Machine-learning estimates for materials that may not exist:

orthorhombic SnTi$_2$CaO$_6$ (Pmc2$_1$), neutral point defect V$_{\mathrm{Sn}}$, Sn-rich growth conditions
functional: ML-DFT-r2SCAN
formation energy: 2.15 eV

Ge$_{0.33}$As$_{0.25}$Te$_{0.26}$Se$_{0.16}$ glass
functional: an ML model of a learned potential
mass density ρ$_m$: 4.92 g/cm3

two-layer TiGeTe
functional: ML-r2SCAN+rVV10
remark: this method failed a lab check
work of adhesion: 0.462 J m-2

orthorhombic AlLa (Pmmn)
functional: ML-DFT-r2SCAN
ħω_p: 2.23 eV

trigonal MoKTeO$_6$ (P$\bar{3}$1c), point defect K$_{\mathrm{Mo}}$
functional: ML-r2SCAN with HSE06 band edges
remark: further charges may be stable
donor level (+/0) above E$_v$: 0.82 eV

W(110) on LaAlO$_3$(10$\bar{1}$4) (rhombohedral perovskite type)
functional: ML-r2SCAN+rVV10 with HSE06 band edges
φ$_{Bn}$: 1.35 eV

monoclinic Y$_2$Si$_2$O$_7$(110) covered by cubic TiW(100) [bcc (100)]
functional: ML-r2SCAN+rVV10
remark: this method failed a lab check
interfacial work of separation: 1.56 J m-2

junction between GaSb$_{0.375}$As$_{0.625}$ and Ga$_{0.875}$Al$_{0.125}$P, strained to Al$_{0.125}$Ga$_{0.875}$P (001)
functional: ML-HSE06+SOC
remark: this method failed a lab check
valence band discontinuity ΔE$_v$ (positive if higher in GaAs$_{0.625}$Sb$_{0.375}$): 1.38 eV